Surrogate-model predictions for real and hypothetical materials:

## monoclinic RbCoTiS3 (rubidium cobalt titanium sulfide) (space group P21/m)
ML-r²SCAN results
mean linear thermal expansion at 300 K: 18.6 ppm/K

## In0.375Ga0.625As0.6875Sb0.3125/In0.1875Al0.8125As on AlP(001)
ML-HSE06 + SOC results
remark: this method failed a lab check
hole barrier from the first layer into the second: 1.06 eV

## Ca7Th13Bi2P15 (space group C2/m)
ML-HSE06 results
estimated band gap: 0.00 eV

## orthorhombic LaPO4 (lanthanum orthophosphate) (space group Cmcm), Y-on-La substitution (Y_La)
an ML model of the study of a defect (r2SCAN, against HSE06's band edges) results
remark: further charges may be stable
defect's formation energy in mid-gap, under the growth that favours it: 0.55 eV